Surrogate-model predictions for known or invented materials.

Calculations on Al$_3$Si$_2$RhSn$_3$ (P$\bar{6}$2m) with ML-r²SCAN yield a plasma frequency along the direction where it is lowest of 4.42 eV.

With ML-r²SCAN+rVV10, we obtain for Tl$_2$Zr$_8$Te$_9$ (R3m) a plasma frequency along the direction where it is lowest of 0.80 eV.

With ML-r²SCAN, we obtain for Mn$_2$B$_3$P$_3$N$_2$ (I4mm) a plasma frequency along the direction where it is lowest of 0.65 eV.

Calculations on ZrNiRhFe (Pmmm) with ML-r²SCAN yield a plasma frequency along the direction where it is lowest of 4.13 eV.

Calculations on SrLa$_2$Cu$_2$ (Cmc2$_1$) with ML-r²SCAN yield a plasma frequency along the direction where it is lowest of 1.91 eV.

Calculations on Pd$_6$NiSb$_2$ (P$\bar{6}$2m) with ML-r²SCAN yield a plasma frequency along the direction where it is lowest of 3.51 eV.

Calculations on Rh$_9$Al$_3$B$_8$ (P$\bar{6}$2m) with ML-r²SCAN yield a plasma frequency along the direction where it is lowest of 1.87 eV.

With ML-r²SCAN, we obtain for YScRhZn (P4mm) a plasma frequency along the direction where it is lowest of 4.31 eV.

With ML-r²SCAN, we obtain for Ca$_4$AuSn$_3$ (P4/mmm) a plasma frequency along the direction where it is lowest of 3.30 eV.

Calculations on Ti6HfRu (I4/mmm) with ML-r²SCAN yield a plasma frequency along the direction where it is lowest of 2.58 eV.

Calculations on Sr$_4$GdPt$_3$O$_{12}$ (C2/m) with ML-r²SCAN yield a plasma frequency along the direction where it is lowest of 0.57 eV.

With ML-r²SCAN, we obtain for HfSc$_6$Rh$_4$Au$_4$ (Cmcm) a plasma frequency along the direction where it is lowest of 3.26 eV.